Fe7Zn2 (C2/m) by ML-DFT (r2SCAN) → shear modulus 58 GPa